Machine-learned estimates follow: all values approximate what the named method would give, and none is a calculation or measurement. Some random noise has been added.

If estimated HSE06 is used for the nearest-neighbour pair of the Ti interstitial and Br occupying one O site in SrTiO3 (remark: all defects neutral), the resulting defect-pair binding energy is about 0.1 eV.
The predicted neutral-state binding energy for the Bi-on-Al substitution and a single N atom replacing O on neighbouring sites in θ-Al2O3, using estimated HSE06, is 4.49 eV.
Estimated neutral-state binding energy for the nearest-neighbour pair of one Ti atom in an interstitial position and an extra Cu atom between lattice sites in HfO2 (P21/c) (estimated HSE06): 0.4 eV.
For the Sc interstitial next to Cu occupying one Zn site in zinc-blende ZnS (remark: all defects neutral), the estimated HSE06 pairwise binding energy is about 4.43 eV.
The short answer is that the estimated HSE06 association energy (energy released on pairing, with all species neutral) for an extra Cr atom between lattice sites and Ru occupying one Si site on neighbouring sites in 4H-SiC is 3.11 eV.
Checked the estimated HSE06 defect binding energy (pair and separate parts all uncharged, positive means bound) for a defect pair in In0.5Ga0.5As, with In and Ga in alternate (001) planes (the real alloy is mostly random) with the B_Ga substitutional defect next to a vacancy left by a missing Ga atom and got 0.3 eV.
For the nearest-neighbour pair of one Ti atom in place of a host Si atom and substitutional As on the N site in Si3N4, the defect binding energy (pair and separate parts all uncharged, positive means bound) at the estimated HSE06 level of theory is 1.0 eV.
For substitutional Sc on the Zn site and substitutional Ta on the Zn site side by side in ZnTe (F-43m), we find the estimated HSE06 defect-pair binding energy (all species neutral, positive for attraction) to be about 0.6 eV.
Here the pair binding energy (energy of the isolated neutral defects minus that of the neutral pair) for interstitial Zn with Sr on the Sn sublattice as its nearest neighbour in SnO is given by estimated HSE06 as 0.42 eV.
